Surrogate-model predictions for known or invented materials (not first-principles results):

We ran ML-r2SCAN on ScAgRhPt in P-42m and found that its longitudinal wave velocity is 4.63 km/s. We ran ML-r2SCAN on CrPd6In in P4/mmm and found that its longitudinal wave velocity is 4.61 km/s.